Learned estimates of DFT results

According to ML-r²SCAN+rVV10, Sr6SiNi2S3 (space group C2/m, no. 12) has a light transmittance τv of a 10 nm layer of 55 %.
According to ML-r²SCAN, Al9Fe3PtRh3 intermetallic (space group P-6m2, no. 187) has a light transmittance τv of a 10 nm layer of 27 %.
According to ML-r²SCAN, BaPt2Mg (space group R-3m) has a light transmittance τv of a 10 nm layer of 40 %.
According to ML-r²SCAN, Ca4LaZn3 intermetallic (space group Pmm2, no. 25) has a light transmittance τv of a 10 nm layer of 42 %.
At the ML-r²SCAN level, Cu9PdSe5O (space group P4/mmm) shows a light transmittance τv of a 10 nm layer of 44 %.
According to ML-r²SCAN, CoAuSn6 intermetallic (space group C2/m, no. 12) has a light transmittance τv of a 10 nm layer of 13 %.
According to ML-r²SCAN, BaCu2As2 (space group P4/nmm) has a light transmittance τv of a 10 nm layer of 51 %.
According to ML-r²SCAN, Fe12CuSb16Pd4Pt3 (space group I4/mmm, no. 139) has a light transmittance τv of a 10 nm layer of 23 %.
According to ML-r²SCAN, the holmium ruthenium silicide Ho3Ru4Si13 (space group Pm-3n, no. 223) has a light transmittance τv of a 10 nm layer of 20 %.
At the ML-r²SCAN+rVV10 level, the gallium bismuth lutetium telluride Ga4BiLu2Te (space group I-42m, no. 121) shows a light transmittance τv of a 10 nm layer of 20 %.
At the ML-r²SCAN level, ordered ScPtIn0.5Al1.5 (space group Cm, no. 8) shows a light transmittance τv of a 10 nm layer of 26 %.
At the ML-r²SCAN level, the zirconium iridium germanide Zr3Ir4Ge4 (space group Immm, no. 71) shows a light transmittance τv of a 10 nm layer of 21 %.
At the ML-r²SCAN level, ordered Hf2.25Zr0.75P (space group P4mm, no. 99) shows a light transmittance τv of a 10 nm layer of 23 %.
According to ML-r²SCAN, BaAc7Ag6Pt2 intermetallic (space group P2_1/c, no. 14) has a light transmittance τv of a 10 nm layer of 42 %.
According to ML-r²SCAN, V2RhGe (space group R3m) has a light transmittance τv of a 10 nm layer of 14 %.
According to ML-r²SCAN, Ca7Fe8Ag4Sn6Pt3 (space group P4mm, no. 99) has a light transmittance τv of a 10 nm layer of 30 %.
According to ML-r²SCAN, AgTaMnRu intermetallic (space group P4mm, no. 99) has a light transmittance τv of a 10 nm layer of 16 %.
According to ML-r²SCAN, the calcium copper arsenide CaCu2As2 (space group P4/nmm, no. 129) has a light transmittance τv of a 10 nm layer of 44 %.
According to ML-r²SCAN, Sc2NiZn2 intermetallic (space group C2/m, no. 12) has a light transmittance τv of a 10 nm layer of 29 %.
At the ML-r²SCAN level, VMnIn intermetallic (space group P6_3/mmc, no. 194) shows a light transmittance τv of a 10 nm layer of 25 %.
At the ML-r²SCAN level, Nb5Ru6Zn intermetallic (space group Immm, no. 71) shows a light transmittance τv of a 10 nm layer of 11 %.
According to ML-r²SCAN, filled skutterudite LaFe4P12 has a light transmittance τv of a 10 nm layer of 24 %.
At the ML-r²SCAN level, W31Mo intermetallic (space group Fm-3m, no. 225) shows a light transmittance τv of a 10 nm layer of 18 %.
According to ML-r²SCAN, ZrPdAgZn (space group F-43m) has a light transmittance τv of a 10 nm layer of 39 %.